# Approximate values from a learned model (not first-principles results)

We ran ML-hybrid DFT (HSE06) on KSbF₆ (#225) and found that its high-frequency dielectric constant ε_∞ is 1.86.